Estimates, from a fitted model

Columns: ML-estimated band gap [eV]; ML-estimated thermal conductivity [W/(m K)]; ML-estimated formation enthalpy [eV atom⁻¹]
Mg0.87Ni0.13O 4.75 13.3 -2.82
PrYTeO6 4.16 3.58 -2.83
K2AgPS4 2.79 0.65 -0.86
SnAu2O3F2 1.77 3.84 -1.07
Li3La3Te2O12 4.28 2.23 -2.61
Rb2P2PdS6 2.12 1.03 -0.80
KGa3S6 3.34 1.55 -1.02
MnZn2N2 1.82 8.2 -0.35
BeGa2S3Se 3.60 4.51 -0.97
Li2Se2As 1.72 1.29 -0.84
Cs3Er6S10I 2.87 1.11 -2.18
K3NdAs2Se8 1.69 0.65 -0.95
Nd0.08La1.92NiS4 1.55 1.20 -1.89
Al2Fe2NiPbO8 2.17 2.89 -2.17
Ba3Er6GeSe13 1.97 0.89 -2.02
La10Se13.86S0.14O 2.06 1.07 -2.40
BaCuMgPSe4 2.01 0.81 -1.03
NdTa0.99Nb0.01O4 4.73 2.60 -3.53
CsAg2BS3 2.74 0.378 -0.61
Ba0.6Sr0.4O 4.57 2.10 -2.93
CdSb0.5W0.5SCl2 2.03 0.92 -0.90
IInOSb2Se3 1.49 0.59 -0.61
V0.985Se0.08S1.92 0.56 3.56 -0.96
Cs2AgBiCl5.2I0.8 2.59 0.341 -1.44
Al0.9In0.1As0.75Sb0.25 [F-43m, cubic] 1.75 9.9 -0.46
Tl0.026Cu0.624Ga0.615Ge0.375S2 2.40 1.69 -0.66
Pb0.94Ba0.06TiO3 3.63 2.37 -2.56
lithium ytterbium sulfide (LiYbS2) 2.70 2.70 -2.03
In0.02Ga0.98P 2.26 45.0 -0.51
HZn2BBr2S3 [R32] 4.64 1.42 -0.81
Y4GaSbO9 4.02 1.86 -3.21
KSn2As5S10 1.89 1.03 -0.40